ML estimates for possibly hypothetical materials.

K₂AcVGeO₆ (space group P2/m, No. 10) by ML-r²SCAN => predicted least direct gap 1.1 eV
Sr₆GaSiGeSb₁₃Au (space group I-4, No. 82) by ML-r²SCAN+rVV10 => predicted least direct gap 0.4 eV
SnIr8Si13S11 (space group P1) by ML-HSE => predicted least direct gap 1.5 eV
C4H12CuN10O2 (space group P21/c) by ML-HSE => predicted least direct gap 4.0 eV
Ti₇Cd₇Si₃As₇N₁₁ (space group C2/c, No. 15) by ML-r²SCAN => predicted least direct gap 0.5 eV
BaZnTi₂N₄ (space group P-62c, No. 190) by ML-r²SCAN => predicted least direct gap 1.9 eV
Rb₃Sr₂NpO₆ (space group P1, No. 1) by ML-HSE => predicted least direct gap 3.1 eV
Ag2HgSiSe2Te2 (space group C2) by ML-HSE => predicted least direct gap 1.0 eV
O₆H₈BrN (space group Pnma, No. 62) by ML-HSE => predicted least direct gap 6.2 eV
C₁₀H₁₅AsO₂Ge (space group P2₁, No. 4) by ML-HSE => predicted least direct gap 4.7 eV
BiSnS₄ (space group C2/m, No. 12) by ML-r²SCAN+rVV10 => predicted least direct gap 0.9 eV
LiTlSnO₄ (space group Pmc2₁, No. 26) by ML-HSE => predicted least direct gap 2.4 eV
Si₃H₃C₃ICl (space group P31m, No. 157) by ML-HSE => predicted least direct gap 3.2 eV
Ca5Mn2Be2P6 (space group P31) by ML-r²SCAN => predicted least direct gap 0.9 eV
NdIrO₃ (space group Pnma, No. 62) by ML-r²SCANh (remark: 4f levels left out) => predicted least direct gap 2.2 eV
KBa2V4Sn2N11 (space group C2/m) by ML-r²SCAN => predicted least direct gap 1.7 eV
KTlTe (space group C2/m, No. 12) by ML-HSE => predicted least direct gap 1.9 eV
Cd₃InNSe₃ (space group Cm, No. 8) by ML-r²SCAN+rVV10 => predicted least direct gap 0.5 eV
Cs₂Sr₃Ge₃O₁₀ (space group C2/c, No. 15) by ML-HSE => predicted least direct gap 5.4 eV
YCrNpO6 (space group P312) by ML-HSE => predicted least direct gap 2.2 eV
CsK2Mg2Cl7 (space group I4/mmm) by ML-HSE => predicted least direct gap 6.4 eV
MgGaF₅ (space group P2₁2₁2₁, No. 19) by ML-HSE => predicted least direct gap 8.3 eV
Y₄ZrO₈ (space group C2/m, No. 12) by ML-r²SCAN+U+rVV10 => predicted least direct gap 4.5 eV
Cs₃ZnI₅ (space group Pnma, No. 62) by ML-HSE => predicted least direct gap 4.3 eV
BaBi₂Ga₂O₇ (space group C2, No. 5) by ML-r²SCAN => predicted least direct gap 3.7 eV
Co₃Sc₃O₈ (space group R-3m, No. 166) by ML-HSE => predicted least direct gap 3.1 eV
Gd₃TbS₆ (space group P-4, No. 81) by ML-r²SCAN (remark: 4f levels left out) => predicted least direct gap 1.4 eV
LaGaN₂ (space group Pmc2₁, No. 26) by ML-HSE => predicted least direct gap 2.2 eV
Ir2OS2 (space group C2/m) by ML-HSE => predicted least direct gap 1.6 eV
Tb(CH₃ON)₂(HCO₂)₃ (space group C2, No. 5) by ML-HSE (remark: 4f levels left out) => predicted least direct gap 6.5 eV
BeSc₂WN₄ (space group I-42m, No. 121) by ML-HSE => predicted least direct gap 1.0 eV
Mn2Al3Fe3Co3O14 (space group P41) by ML-HSE => predicted least direct gap 2.5 eV